Surrogate-model predictions

We ran estimated r2SCAN+rVV10 on cubic Mo<sub>3</sub>Al<sub>2</sub>C(100) with a cubic Cu<sub>15</sub>Si<sub>4</sub>(100) overlayer and found that its work of separation (WoS) is 3.65 J m⁻².

We ran estimated r2SCAN+rVV10 on hexagonal Ru(0001) with an orthorhombic YGe<sub>3</sub>(010) overlayer and found that its work of separation (WoS) is 4.12 J m⁻².

We ran estimated r2SCAN+rVV10 on HfO<sub>2</sub>(210) [Pca2<sub>1</sub>] with a tetragonal MoO<sub>2</sub>(100) overlayer (remark: this method failed a lab check: work of separation) and found that its work of separation (WoS) is 2.13 J m⁻².

When Pb(001)/orthorhombic perovskite-structured CaSnO<sub>3</sub>(001) is calculated with estimated r2SCAN+rVV10 (remark: this method failed a lab check: a work of adhesion's change between two substrates), the interfacial cleavage energy is 0.68 J m⁻².